| compound | theory | remark | predicted optical gap E$_{opt}$ from Tauc extrapolation [eV] |
|---|---|---|---|
| Se$_{48}$Zn$_{24}$As$_{23}$Te$_{5}$ glass | ML-r²SCAN with HSE06's shift | a learned potential made the glass; this method failed a lab check | 1.52 |
| ZrO$_{2}$–Y$_{2}$O$_{3}$–Al$_{2}$O$_{3}$ glass (73.4 mol% ZrO$_{2}$, 17.7 mol% Y$_{2}$O$_{3}$, 8.9 mol% Al$_{2}$O$_{3}$) | ML-r²SCAN with HSE06's shift | a learned potential made the glass; this method failed a lab check | 5.26 |
| Si$_{0.52}$Mg$_{0.48}$O$_{1.28}$N$_{0.16}$ glass | ML-r²SCAN with HSE06's shift | a learned potential made the glass; this method failed a lab check | 5.50 |
| Lu$_{2}$O$_{3}$-MgO glass (molar ratio 88.7:11.3) | ML-r²SCAN with HSE06's shift | a learned potential made the glass; this method failed a lab check | 4.91 |
| amorphous Si46Zn40Ti14 oxide | ML-r²SCAN with HSE06's shift | a learned potential made the glass; this method failed a lab check | 4.43 |
| amorphous Nb44Hf35La21 oxide | ML-r²SCAN with HSE06's shift | a learned potential made the glass; this method failed a lab check | 4.45 |
| ZrO$_{2}$–SiO$_{2}$–HfO$_{2}$–Y$_{2}$O$_{3}$ glass (42.1 mol% ZrO$_{2}$, 34.7 mol% SiO$_{2}$, 17.9 mol% HfO$_{2}$, 5.3 mol% Y$_{2}$O$_{3}$) | ML-r²SCAN with HSE06's shift | a learned potential made the glass; this method failed a lab check | 5.49 |
| As$_{64}$Al$_{23}$Se$_{13}$ glass | ML-r²SCAN with HSE06's shift | a learned potential made the glass; this method failed a lab check | 1.51 |